Crystal & Space group & Functional & Vibrational free energy F_vib at T = 50 K [meV per atom] \\
\hline
Cs6Sc3P7Ru3Pt2 & Fm-3m & ML-r2SCAN & 30 \\
CsCr₂OsO₆ & No. 149 & ML-r²SCAN+U & 69 \\
La₂ZrN₂Te₂ & No. 139 & ML-r2SCAN & 36 \\
Ta4MnNiTe4 & Ibam & ML-r2SCAN & 26 \\
HfMoO4 & I41/amd & ML-r²SCAN+U & 71 \\
Tl4Sn4Sb4S5 & P63/mmc & ML-r²SCAN+rVV10 & 19 \\
SrPd & Cmcm & ML-r2SCAN & 16 \\
CHCsN₄O & No. 14 & ML-r²SCAN+rVV10 & 139 \\
BiMgO2Cl & P4mm & ML-r²SCAN+rVV10 & 53 \\
MgAu₂F₁₂ & No. 2 & ML-r²SCAN+U+rVV10 & 59 \\
Mg₁₄ZnMnO₁₆ & No. 123 & ML-r²SCAN+U & 71 \\
CsNiF3 & P63/mmc & ML-r²SCAN+U & 40 \\
ordered Ba₀.₇₅Ca₀.₂₅O & No. 167 & ML-r2SCAN & 34 \\
Y11MnZn2P2S22 & P-4m2 & ML-r2SCAN & 38 \\
CuAu₂F₈ & No. 14 & ML-r2SCAN & 51 \\
Ba₃LaH₉ & No. 156 & ML-r2SCAN & 111 \\